Surrogate-model predictions

compound	theory	remark	work of separation [J/m²]
Pm-3m SmRh(110) on P3121 GeO2(10-11)	ML-predicted r²SCAN+rVV10	this method failed a lab check: work of separation	2.87
orthorhombic VB (010)/rhombohedral MoB2 (10-14) junction	ML-predicted r²SCAN+rVV10	-	4.81
hexagonal Zn (10-10)/hexagonal PdTe (10-10) junction	ML-predicted r²SCAN+rVV10	-	0.74
C15 HfMo2 (100)/tetragonal Hf2Si (101) junction	ML-predicted r²SCAN+rVV10	-	4.35
monoclinic Ni3Sn4 (100)/rhombohedral NiS (10-11) junction	ML-predicted r²SCAN+rVV10	-	2.4
cubic Y3Al5O12 (110)/tetragonal AgAlS2 (101) junction	ML-predicted r²SCAN+rVV10	-	1.34
L12 Ni3Si (110)/tetragonal RbAlF4 (001) junction	ML-predicted r²SCAN+rVV10	this method failed a lab check: work of separation	0.24
orthorhombic SiSe2 (010)/cubic ZnFe2O4 (100) junction	ML-predicted r²SCAN+rVV10	-	0.76
trigonal IrGe4 (10-10)/B27-TiB (001) junction	ML-predicted r²SCAN+rVV10	-	3.44
hexagonal NbSe2 (0001)/orthorhombic Ir2Si (001) junction	ML-predicted r²SCAN+rVV10	-	1.28
film of Zr (0001) on C (0001) (graphite structure)	ML-predicted r²SCAN+rVV10	this method failed its lab check	1.19
bcc V (110)/orthorhombic RuSb2 (101) junction	ML-predicted r²SCAN+rVV10	this method failed a lab check: work of separation	3.6
MAX-phase Ti2GaN (0001)/zinc-blende AlSb (111)B junction	ML-predicted r²SCAN+rVV10	this method failed a lab check: work of separation	3.38
CsCl-type LiTl (110)/tetragonal Zr9S2 (001) junction	ML-predicted r²SCAN+rVV10	-	2.15
hexagonal Zr (10-10)/tetragonal Ni3P (110) junction	ML-predicted r²SCAN+rVV10	-	3.91
P-6m2 ZrTe(10-10) on I4/mmm TiGa3(101)	ML-predicted r²SCAN+rVV10	-	1.01